ML-PBEsol predicts that Co2 Cu1 Ge3 (P2_1/c, #14) has a shear modulus of 75 GPa.
ML-r2SCAN gives MgCoRuP2 (R-3m) a shear modulus of 68 GPa.
ML-r2SCAN predicts that SrNdGaO4 (Cmcm) has a shear modulus of 79 GPa.
ML-r2SCAN gives Al2 La1 Sc2 (P4/mbm, #127) a shear modulus of 38.2 GPa.
ML-r2SCAN predicts that Hf1 La2 O7 Ti1 (P2_1/m, #11) has a shear modulus of 63 GPa.
ML-r2SCAN gives Ge4 Li8 Mg3 P16 Zn9 (I-42m, #121) a shear modulus of 45.4 GPa.
ML-r2SCAN predicts that HfVN (P4/nmm) has a shear modulus of 148 GPa.
ML-r2SCAN predicts that Nb4ZnCu (P4/mcc) has a shear modulus of 74 GPa.
ML-r2SCAN gives ScPt2Si2 (P4/nmm) a shear modulus of 34.5 GPa.
ML-r2SCAN+rVV10 gives As8 Be3 Ca4 Mg1 (Pca2_1, #29) a shear modulus of 40.8 GPa.
ML-r2SCAN predicts that Cu1 Ge1 Ni4 (Pmmm, #47) has a shear modulus of 73 GPa.
ML-r2SCAN gives K1 Nb1 O6 Y2 (P-1, #2) a shear modulus of 48.6 GPa.